Estimates, from a fitted model

ML-estimated C_11 [GPa]:
Be4O9Ta2: 331
I4/mcm B2GeW5: 508
F3LiZn: 136
Al23Mn23Rh54: 252
RbSr3CaRu3F21: 70
K3Yb2AsS6: 67
Zn0.74Fe0.18Mg0.08Sn0.03Al1.96O4: 285
Al6Os4Zr: 351
AlSn: 88
Pm-3m BaF3K: 78
Fe0.33Rh0.67: 302
KO2Tl: 146
Ga0.5Ni3.5: 240
GeMg2S4: 88
BrCl12CsHfSe2: 18.0
MnNb2O9Sr3: 234
Mo2S8Zr: 59
P4/nmm BrIZn: 25.7
Pa-3 Br2NiO6: 79
Al0.8Ni6.32Nb0.0088W0.8712: 290
Cr3Dy2P2Sb6: 146
V3Sb7: 146
O4SbTl: 232
Ba0.9Nb0.1Te: 66
FeIn5Pr: 116
Hf0.92Sn0.08C0.94: 449
P-3m1 H2O2Sr: 87
Fd-3m Hf0.3Zr0.7Fe2: 216
K3Ag0.5Na0.5Cr2O8: 52
Ge2O7Pr2: 197
PbMg0.23Nb0.77O3: 150
Ag0.96Al0.04: 129